Neural-network predictions for possibly hypothetical materials

Q: What does ML-r²SCAN+rVV10 shifted to the HSE06 gap give for VOF3 (No. 29)?
A: The threshold energy for direct absorption of 10 per micrometer is 5.28 eV.